* glassy AlSbTeSe (atomic ratio Al:Sb:Te:Se = 26:6:41:27): an ML model of a learned potential ρ 4.70 g/cc
* BaCu2GeS4 (P3121), P on S's site: an ML model of the study of a defect (r2SCAN, against HSE06's band edges) (remark: further charges may be stable) defect formation energy at mid-gap under the most favorable growth conditions 1.10 eV
* Au9InBi2 (P-1): ML-DFT-r2SCAN plasma energy ħω_p 4.62 eV
* glassy Sn14.2Ge10.8In8.3Si1.4O65.3: ML-r2SCAN+rVV10 (remark: a learned potential made the glass) ρ 5.83 g/cc
* In3RhBi3 (P21/m): ML-r2SCAN+rVV10 predicted band gap Eg 0.00 eV
* RuAl(110) on top of orthorhombic perovskite-type SrHfO3(001): ML-r2SCAN+rVV10 with HSE06 band edges n-SBH 2.07 eV
* Co2Rh4O3 (C2/m): ML-DFT-r2SCAN plasma energy ħω_p 2.87 eV
* Ag3NbS4 (P-43m), P replacing S: ML-r2SCAN+rVV10 with HSE06 band edges (remark: further charges may be stable) (0/−1) acceptor level above the valence band 0.96 eV
* crystalline VWN2 on amorphous ZrO2: ML-DFT-r2SCAN (remark: a learned potential made the glass) rigid work of separation 2.37 J m⁻²
* CaAuZn2 (P-3m1), (0001) facet: ML-RPBE sulfur adsorption energy calculated with the RPBE functional -1.92 eV
* Ag2MnTe2 (P6322): ML-r2SCAN+rVV10 (remark: without LO-TO splitting) highest-frequency Γ mode without LO–TO splitting 168 cm^-1
* amorphous W48Ta19Ba18Ti15 oxide: ML-r2SCAN+rVV10 (remark: a learned potential made the glass) ΔEf -2.72 eV/atom